Estimates, from a fitted model

# ML-estimated elastic constant C44 [GPa]
Y0.67La0.33 | 18
Eu3Ge2Se7 | 18
Ga2GdRh2 | 39
Cr3Ge5Re | 90
Cl11Cs3K4Zn2 | 5.9
V1.25Ir0.75 | 110
ZrPbO4 (I41/amd) | 34
CsCuF3 | 17